Estimates from a network trained on simulations for real and hypothetical materials (not calculations):

| compound | symmetry | method | electronic contribution to the polarizability [Å³ per formula unit] |
|---|---|---|---|
| HgZn4Te5 | P3m1 | ML-r²SCAN and r²SCAN+rVV10 | 50 |
| Rb2AgTaTe4 | Fddd | ML-r²SCAN and r²SCAN+rVV10 | 43 |
| LiHg(SeO4)F | Pnma | ML-r2SCAN | 10 |
| GdH10C12ClO5 | P1 | ML-HSE06 | 27 |
| GeSiSe4 | I-4c2 | ML-r²SCAN and r²SCAN+rVV10 | 23 |
| RbAsSeS5 | C2/m | ML-r2SCAN | 32 |
| CaCeF6 | R-3 | ML-HSE06 | 9 |
| Rb3Pb2Cl8 | P-1 | ML-HSE06 | 43 |
| Mg4SiGe3N8 | Pmn21 | ML-r2SCAN | 23 |
| SrInGa5Cu2O12 | P-1 | ML-HSE06 | 29 |
| NiCa(SO4)(OH)2 | P-1 | ML-r²SCAN+rVV10 and HSE06 | 10 |
| Rb2RuF5 | P212121 | ML-r2SCAN | 11 |
| LiBr | P63mc | ML-r2SCAN | 4.4 |
| Be3(PO4)2 | C2/c | ML-HSE06 | 10 |
| CaBi2HfO6 | R3 | ML-HSE06 | 20 |
| Rb3BiO3 | P213 | ML-HSE06 | 16 |
| AgMg2AlO4 | I-42m | ML-HSE06 | 10 |
| BeSiO3 | Ibam | ML-HSE06 | 4.0 |
| Rb2CrO4 | Pnma | ML-HSE06 | 11 |
| Mg2As3O8 | P63 | ML-HSE06 | 17 |
| La7ScSb8Se24 | Cm | ML-HSE06 | 85 |
| La2MgO4 | I4/mmm | ML-r2SCAN | 12 |
| DyGaN2 | Pnma | ML-r2SCAN | 8 |
| CdAlBO4 | I-4 | ML-HSE06 | 7 |
| CsAlH4 | Pnma | ML-HSE06 | 9 |
| LiSnP | P63mc | ML-HSE06 | 12 |
| FrSr2IO6 | R3 | ML-HSE06 | 18 |
| CH4FrN3 | Pnma | ML-HSE06 | 10 |
| CsK3Nd4O8 | I4/mmm | ML-r2SCAN | 34 |
| CaB5O7F3 | Cmc21 | ML-r2SCAN | 12 |
| CuSrAl2S4 | Fmm2 | ML-HSE06 | 25 |
| Ba2HgSe3 | Pnma | ML-r²SCAN and r²SCAN+rVV10 | 30 |